Rough figures, taken from calculations and perturbed at random.

For sample 2 of the contact of amorphous Ti₀.₃₃Si₀.₆₇ on silicon with Si replaced by As at plane 3, site 1 (4 Si neighbours), the approximate r2SCAN (VASP, relaxed, k points: 4) electron barrier height shift is -0.57 eV.
For reference, the approximate HSE06 binding energy of the complex (neutral pair from neutral constituents, energy cost of separating the pair) for a B–H defect pair (B_Ge–Hᵢ) in Ge is about 1.6 eV.
Our approximate r2SCAN with HSE06 band edges estimate of the p-SBH for the ZrO₂/largely disordered Ba₃Lu interface, with 4.5 O/nm² at the interface (remark: a learned potential made the glass; doubtful) is about 4.40 eV.
The entry for Pt migration by the interstitial mechanism in InP (F-43m, zinc-blende, charge 0) records the approximate HSE06 migration barrier in all three dimensions as 0.89 eV.
The entry for Si on Ge's site next to a vacancy of Ge in alpha-quartz GeO2 (P3121) (remark: Si_Ge–v_Ge(0) has rearranged away from the named sites; the host may rearrange around Si_Ge–v_Ge(0); Si_Ge–v_Ge can rearrange into a lower defect; v_Ge can rearrange into a lower defect) records the approximate HSE06 binding energy of the complex (neutral pair from neutral constituents, energy cost of separating the pair) as 0.09 eV.
In approximate r2SCAN, the E_seg at the most stable site associated with Sc solute in Ru at 600 K is -0.82 eV.
For a system consisting of a B–Ga defect pair (BMg–GaMg) in MgO (magnesium oxide), the approximate HSE06 metastable charge-state transition level (+1/0) under the CBM is about 1.60 eV.
The approximate PBE0 number for the metastable charge-state transition level (+6/+5) referenced to the VBM of a C-on-O substitution (CO) in monoclinic ZrO₂ (P2₁/c) (remark: C_O(+6) may not be converged) is 2.8 eV.
Turning to the SiO₂/Lu₃W interface (remark: a learned potential made the glass), the approximate r2SCAN rigid work of separation amounts to about 3.22 J/m^2.
For the impurity energy in bulk Si₀.₅Ge₀.₅ relative to bulk silicon for the Si₀.₅Ge₀.₅/Si(111) heterojunction with H incorporated interstitially at the interface (impurity sheet density 1.95×10¹⁴ cm⁻²) (remark: the alloy is an ordered stand-in), the approximate HSE06 value is about -0.1 eV.
The predicted metastable charge-state transition level (0/−1) referenced to the VBM for a Mg–Si defect pair (MgHf–SiHf) in ferroelectric orthorhombic HfO₂ (remark: the host may rearrange around Mg_Hf–Si_Hf(0)), using approximate HSE06, is 2.3 eV.
When a F-on-O substitution (FO) in wurtzite BeO is treated with approximate r2SCAN, the metastable charge-state transition level (−1/−2) referenced to the VBM is about 8.77 eV.
